{"compound": "magnesium titanium platinum antimonide MgTiPt2Sb2", "space_group": "I-42d", "method": "ML-r2SCAN meta-GGA", "single-crystal elastic constant C66 [GPa]": 64.1}